Estimates, from a fitted model

For each compound: ML-estimated E_g [eV]; ML-estimated highest Γ-point phonon frequency [cm^-1]; ML-estimated melting point T_m [K]; ML-estimated Vickers hardness H_V [gigapascals]; ML-estimated formation enthalpy per atom [eV per atom]
RbCr0.15Bi0.85Te2: 0.37 169 984 0.81 -0.61
K2.88Li0.12AgSn3Se8: 1.8 278 843 1.01 -0.74
Sb0.7P0.3Ga: 1.0 338 1060 5.5 -0.30
LiFe3Te3Cl22: 2.2 395 496 1.13 -0.92
cesium rubidium antimonide (Cs0.18Rb2.82Sb): 1.1 104 899 0.54 -0.48
Yb3YNH3Cl12: 3.4 1116 791 1.77 -2.05
AlC0.0003N0.9997 (F-43m, cubic): 5.3 659 3081 19.1 -1.62
rubidium mercury selenide (Rb2Hg3Se4): 2.0 215 945 0.74 -0.68
Pr3Cr(SO)3: 1.6 524 1935 5.4 -2.82
B6CuN5: 3.1 1472 1540 24.0 -0.86
NbLiSe2O7: 3.8 938 1001 3.72 -1.73
Ge0.5Sn0.5Bi2Te4 (R-3m, rhombohedral): 0.21 153 814 0.64 -0.24
RbCe2Cu4Ag5O10: 1.7 632 1253 3.98 -1.36
europium yttrium hydride (Eu0.58Y0.42H3): 2.0 1650 1064 4.41 -0.59
calcium tin arsenide (Ca2SnAs2): 0.65 240 1504 3.23 -0.97
SnBiSbS4: 1.0 306 974 1.18 -0.40